{"formula": "Si0.71875Ge0.25Sn0.03125/In0.5Al0.0625Ga0.4375As, strained to Si (001)", "xc": "ML-HSE06 + spin-orbit coupling", "remark": "this method failed a lab check", "conduction band discontinuity ΔEc (positive if higher in the second layer) [eV]": 0.03}
{"formula": "Sc8TaBeCu14", "sg": "P213", "case": "(210) surface", "xc": "ML-DFT (r2SCAN)", "r2SCAN-calculated adsorption energy E_ads for CO [eV]": -2.95}
{"formula": "CaLa2O4", "sg": "Fd-3m", "xc": "ML-DFT (r2SCAN)", "estimated bandgap energy [eV]": 4.18}
{"formula": "Fr2KGdI6", "sg": "Fm-3m", "xc": "ML-r²SCAN+rVV10", "estimated bandgap energy [eV]": 2.82}